{"compound": "LiInC4N4", "space_group": "P-43m", "method": "an ML model of a calculation of effective masses (r²SCAN on HSE06's structure, without spin-orbit coupling)", "mean hole mass [mₑ]": 8.0}
{"compound": "monoclinic RaMn(TaO4)2", "space_group": "C2/m", "method": "ML-r²SCAN+U", "hole mass [m_e]": 2.89}
{"compound": "triclinic P2Se7", "space_group": "P-1", "method": "ML-r²SCAN+rVV10", "hole mass [m_e]": 1.84}
{"compound": "tetragonal CaIn2Se4", "space_group": "I422", "method": "ML-r²SCAN+rVV10", "hole mass [m_e]": 0.77}
{"compound": "rhombohedral CaSn3Cl8", "space_group": "R-3m", "method": "ML-r²SCAN+rVV10", "hole mass [m_e]": 1.80}
{"compound": "tetragonal NiBi2O4", "space_group": "P4_2/mbc", "method": "ML-r²SCAN+U", "hole mass [m_e]": 3.4}
{"compound": "orthorhombic C7H6Cl2OS", "space_group": "P2_12_12_1", "method": "ML-r²SCAN+rVV10", "hole mass [m_e]": 8.5}
{"compound": "triclinic Hf8H20N6NiS2", "space_group": "P-1", "method": "ML-r²SCAN+rVV10", "hole mass [m_e]": 2.84}
{"compound": "BaBeB4O8", "space_group": "P63mc", "method": "ML-r2SCAN", "hole mass [m_e]": 4.5}
{"compound": "triclinic Na3FeTeO5", "space_group": "P-1", "method": "ML-r2SCAN", "hole mass [m_e]": 13.0}
{"compound": "monoclinic Rb5PuMnPO3F11", "space_group": "P2_1/c", "method": "ML-r²SCAN+U", "hole mass [m_e]": 40}
{"compound": "rhombohedral Bi2SnTe4", "space_group": "R-3m", "method": "ML-r²SCAN+rVV10", "hole mass [m_e]": 0.221}